Estimated by a model fitted to DFT

SrCN₂ (01-12) (R-3m) deposited on ZnAs (010) (Pbca) / ML-predicted r²SCAN+rVV10 / ideal work of separation (W_sep) 0.65 J m-2
BaMg₂As₂ (0001) (P-3m1) deposited on LaOF (100) (P4/nmm) / ML-predicted r²SCAN+rVV10 / ideal work of separation (W_sep) 1.31 J m-2
AlTi₄N₃ (0001) (P6₃/mmc) deposited on InGaSb₂ (001) (P-4m2) [zincblende (100)] / ML-predicted r²SCAN+rVV10 (remark: this method failed a lab check: work of separation) / ideal work of separation (W_sep) 2.93 J m-2
FeRh (110) (Pm-3m) deposited on Nb₂B₃ (111) (Cmcm) / ML-predicted r²SCAN+rVV10 / ideal work of separation (W_sep) 3.87 J m-2